Estimates for ideal, clean interfaces

a WSi2(101)/TaAs(103) stack was studied in ML-estimated r2SCAN+rVV10, where its work per unit area to separate the interface into two free surfaces equals 2.1 J/m².
a GeSb2Te4(0001)/KPrS2(0001) stack was studied in ML-estimated r2SCAN+rVV10, where its work per unit area to separate the interface into two free surfaces equals 0.3 J/m².
Within ML-estimated r2SCAN+rVV10, a Cu(110)/MgCu2(100) stack is found to have a work per unit area to separate the interface into two free surfaces of 2.9 J/m².
a TiC(100)/LaMg3(111) stack was studied in ML-estimated r2SCAN+rVV10, where its work per unit area to separate the interface into two free surfaces equals 2 J/m².
Within ML-estimated r2SCAN+rVV10, a ThGe(100)/BaMgF4(010) stack (remark: this method failed a lab check: work of separation) is found to have a work per unit area to separate the interface into two free surfaces of 0.8 J/m².
Pnma Sb2Se3(101) on Fm-3m TbN(100) was studied in ML-estimated r2SCAN+rVV10, where its work per unit area to separate the interface into two free surfaces equals 0.5 J/m².
I41md NbP(103) on R-3m KNdS2(10-11) was studied in ML-estimated r2SCAN+rVV10 (remark: this method failed a lab check: work of separation), where its work per unit area to separate the interface into two free surfaces equals 0.5 J/m².
I4/mmm Sr2ZnN2(001) on Fm-3m K2Se(111) was studied in ML-estimated r2SCAN+rVV10, where its work per unit area to separate the interface into two free surfaces equals 0.3 J/m².
Within ML-estimated r2SCAN+rVV10, a NiSi(001)/Ta2Ni(110) stack is found to have a work per unit area to separate the interface into two free surfaces of 5 J/m².
a Ru5Si3(010)/Si(110) stack was studied in ML-estimated r2SCAN+rVV10 (remark: this method failed a lab check: work of separation), where its work per unit area to separate the interface into two free surfaces equals 3.9 J/m².
Within ML-estimated r2SCAN+rVV10, a Ti3Ge(110)/Te2O5(001) stack (remark: this method failed a lab check: work of separation) is found to have a work per unit area to separate the interface into two free surfaces of 3.4 J/m².
Within ML-estimated r2SCAN+rVV10, a NbAs2(20-1)/MgSiAs2(110) stack (remark: this method failed a lab check: work of separation) is found to have a work per unit area to separate the interface into two free surfaces of 1.3 J/m².